A fitted model's guesses for known or invented materials (not first-principles results).

Calculations on monoclinic NiMgAs3PO12 (space group C2/c, No. 15) with ML-r2SCAN+U and HSE06 yield an electronic polarizability volume of 20.1 Å³ per formula unit.
Calculations on Sr2Ag2Bi2Te3Se3 (space group P-1) with ML-r2SCAN and r2SCAN+rVV10 yield an electronic polarizability volume of 62.9 Å³ per formula unit.
Calculations on orthorhombic CuCa2F6 (space group Cmce, No. 64) with ML-r2SCAN and HSE06 yield an electronic polarizability volume of 7.8 Å³ per formula unit.
Calculations on LiScTeSe (space group P3m1) with ML-r2SCAN and r2SCAN+rVV10 yield an electronic polarizability volume of 16.8 Å³ per formula unit.
With ML-HSE06, we obtain for monoclinic ATH (Al(OH)3) (space group P2_1/c, No. 14) an electronic polarizability volume of 4.06 Å³ per formula unit.
With ML-HSE06, we obtain for KSbO3 (space group R-3) an electronic polarizability volume of 7.1 Å³ per formula unit.
Calculations on tetragonal Sc2BiSe4 (space group P4/nnc, No. 126) with ML-HSE06 yield an electronic polarizability volume of 31.8 Å³ per formula unit.
Calculations on monoclinic Ti4GaSbO12 (space group P2/c, No. 13) with ML-HSE06 yield an electronic polarizability volume of 26.5 Å³ per formula unit.
With ML-r2SCAN, we obtain for cubic Rh4GaKO8 (space group F-43m, No. 216) an electronic polarizability volume of 27.0 Å³ per formula unit.
With ML-HSE06, we obtain for orthorhombic Pd2CuSrF8 (space group Pmmm, No. 47) an electronic polarizability volume of 15.7 Å³ per formula unit.
With ML-HSE06, we obtain for tetragonal InScYRb3Se6 (space group I-4, No. 82) an electronic polarizability volume of 46.7 Å³ per formula unit.
With ML-HSE06, we obtain for Na3TiTl3CoW6O28 (space group P1) an electronic polarizability volume of 53.0 Å³ per formula unit.
With ML-HSE06, we obtain for triclinic NiCoFeGaTa2O12 (space group P-1, No. 2) an electronic polarizability volume of 28.8 Å³ per formula unit.
With ML-HSE06, we obtain for monoclinic Mg6Se5Te (space group C2/m, No. 12) an electronic polarizability volume of 37.5 Å³ per formula unit.
With ML-HSE06, we obtain for tetragonal RhNiTeO6 (space group P4_2nm, No. 102) an electronic polarizability volume of 15.3 Å³ per formula unit.
With ML-r2SCAN and r2SCAN+rVV10, we obtain for SrAlInTe6Se2 (space group P1) an electronic polarizability volume of 62.2 Å³ per formula unit.